Learned estimates of DFT results for real and hypothetical materials

[ML-PBEsol] Al₃Si₁₁C₁₀N₄(112) surface in P4̄m2: surface formation energy = 2.88 J/m^2
[ML-r2SCAN+rVV10] WLuGe₂(102) surface in Pnma: surface formation energy = 1.64 J/m^2